These calculated values have been blurred a little, so none is exact

Calculations on Ga migration by the vacancy mechanism in C (Fd-3m) (diamond-cubic, on C's site, paired with a vacancy of C, charge -2, unpaired electrons: 1) with approximate HSE06 (remark: r2SCAN's barrier changed by -0.39 eV from the smaller supercell to the larger, so it may not be converged in the cell's size) yield a migration energy (E_m) for three-dimensional transport of 8.19 eV. Calculations on Ta migration by the interstitial mechanism in SiC (P63mc) (4H, charge 0, unpaired electrons: 1) with approximate HSE06 yield an E_m in the (0 0 1) plane of 1.84 eV. Calculations on migration of the Mn interstitial in bulk 2H-tungsten(IV) sulfide (P63/mmc, no. 194) (doubly positive, unpaired electrons: 5) with approximate r2SCAN yield an E_m in the (0 0 1) plane of 0.52 eV. With approximate r2SCAN, we obtain for vacancy-assisted diffusion of substitutional Hf on Ti sites in rutile titanium(IV) oxide (P42/mnm, no. 136) (net charge -4) a migration barrier along [0 0 1] of 2.27 eV. With approximate r2SCAN, we obtain for migration of the N interstitial in fluorite-type calcium difluoride (Fm-3m, no. 225) (singly positive, unpaired electrons: 2) a migration energy (E_m) for three-dimensional transport of 0.36 eV. Calculations on migration of the Sn interstitial in garnet Y3Al5O12 (Ia-3d, no. 230) (net charge +4) with approximate r2SCAN (remark: r2SCAN's barrier changed by -0.30 eV from the smaller supercell to the larger, so it may not be converged in the cell's size; In r2SCAN a form with the displaced host atom further from the guest, or the host further rearranged, lies up to 0.2 eV below the lowest compact form) yield a migration energy (E_m) for three-dimensional transport of 2.47 eV. Calculations on migration of the Si interstitial in bulk 2H-tungsten(IV) selenide (P63/mmc, no. 194) (net charge 0) with approximate r2SCAN yield an E_m in the (0 0 1) plane of 0.62 eV. With approximate HSE06, we obtain for migration of the W interstitial in rhombohedral lanthanum aluminum oxide (R-3c, no. 167) (doubly positive, unpaired electrons: 2) (remark: If the spin changes on the way, to 0 unpaired electrons, the barrier in r2SCAN could be as low as 1.05 eV, or lower if opposite spins part; If the spin changes on the way, to 0 unpaired electrons, the barrier in HSE06 could be as low as 1.02 eV, or lower if opposite spins part) a migration barrier along [1 2 -1] of 1.3 eV.